# Machine-learning estimates for known or invented materials (not first-principles results)

Within ML-r2SCAN+rVV10, Pm-3m ZrIr3(100) on Pnma TiSi(001) (remark: this method failed a lab check) is found to have a work per unit area to separate the interface into two free surfaces of 5.12 J/m^2.
Within ML-r2SCAN on a learned potential's paths, migration of the hafnium vacancy in Mo8Zr7HfO32 in I-42m, no. 121 (ion charge: 2, path: the easiest) is found to have a migration barrier of 3.72 eV.
Within ML-r2SCAN+rVV10, a-In2O3-SnO2-Ga2O3-Al2O3 (molar ratio 47.2:37.4:11.4:4.1) (remark: a learned potential made the glass) is found to have a formation energy of -1.87 eV atom⁻¹.
iodine in ruthenium at 800 K was studied in ML-r²SCAN, where its ΔG_seg (bulk → GB) equals -1.41 eV.
Within ML-r2SCAN with HSE06's shift, a-Al2O3-B2O3 (molar ratio 82:18) (remark: a learned potential made the glass; this method failed a lab check) is found to have a predicted E_Tauc of 5.90 eV.
Within ML-r²SCAN, Fe50Ta28Si22 metallic glass (remark: a learned potential made the glass; the modulus is about 15% above a fully relaxed glass's) is found to have a modulus of elasticity in tension of 171 GPa.
Within ML-r²SCAN, AuYOTe in P1, no. 1 is found to have a formation energy of -1.96 eV atom⁻¹.
Fm-3m MgO(100) on P-3m1 Ag2BaS2(0001), fit 2 was studied in ML-r2SCAN+rVV10 (remark: this method failed a lab check), where its work per unit area to separate the interface into two free surfaces equals 0.61 J/m^2.